formula & space group & system & functional & remark & result \\
\hline
Te3Pd3RuWO20 & Cc, monoclinic & - & ML-r²SCAN+U & without LO-TO splitting & highest Γ-point phonon frequency 823 cm-1 \\
NaTa14BeAl7Fe14Sb8 & Pmn21, orthorhombic & - & ML-r²SCAN+rVV10, quasi-harmonic to first order & - & r2SCAN-calculated average linear thermal expansivity at T = 300 K 6.5 ×10⁻⁶ K⁻¹ \\
Na2SiS3 & C2/m, monoclinic & - & ML-r²SCAN & - & me* 0.89 m0 \\
Sn16P16C17O17 & C2/c, monoclinic & - & ML-r²SCAN & - & optical dielectric constant 5.88 \\
a-ZrO2/Fe3Os interface & - & - & ML-r²SCAN & a learned potential made the glass & unrelaxed work of adhesion 2.36 J m-2 \\
cubic KZnF3 (110)/cubic ZrO2 (110), fit 4 & - & - & ML-r²SCAN+rVV10 & this method failed a lab check & work of separation 1.42 J m-2 \\
LiIn2SnBiO8 & P-1, triclinic & - & ML-HSE06 & - & predicted Eg 2.24 eV \\
AlP0.125As0.875/AlAs heterojunction, pseudomorphic on InP(001) & - & - & ML-HSE06 + SOC & this method failed a lab check & valence band offset (first layer relative to the second layer) -0.02 eV \\
Mg2O(CN2) & R-3m & interstitial Mg & ML-DD-RSH-CAM & further charges may be stable & charge-state transition level (+/0) referenced to the VBM 4.70 eV \\
RhP2 (rhodium phosphide) & P21/c, monoclinic & O_{P} center, in the growth that favours it most & ML-r²SCAN with HSE06 band edges & further charges may be stable & formation energy with the Fermi level at midgap 1.69 eV \\
I4/mcm W5Si3(100) on C2/m Zn2V2O7(110), fit 2 & - & - & ML-r²SCAN+rVV10 with HSE06 band edges & this method failed a lab check & electron barrier height 0.33 eV \\
Sc2Ga4O9 (scandium gallium oxide) & P-3c1, trigonal & - & ML-HSE06, on the structure from r²SCAN & - & high-frequency dielectric constant (HSE06) 4.01 \\